Learned estimates of DFT results for real and hypothetical materials

Crystal & Symmetry & Method & Result \\
\hline
trigonal CaCd2As2(0001)/hexagonal MoS2(0001) junction & - & ML-r2SCAN+rVV10 with HSE06 band edges & band offset CBM(CaCd2As2) − CBM(MoS2) 0.6 eV \\
Sr2AgAu3 & Cm & ML-DFT (r2SCAN) & absorption cross section per unit volume of a small sphere in water from 400 to 700 nm 24 μm²/μm³ \\
tetragonal Gd2CoZnAs2O2 & No. 115 & ML-DFT (r2SCAN) & separation between the lowest conduction band and the next one of the same spin 0.1 eV \\
orthorhombic yttrium molybdenum boride (YMoB4) & No. 55 & ML-hybrid DFT (HSE06) & electronic polarizability 13 Å³ per formula unit \\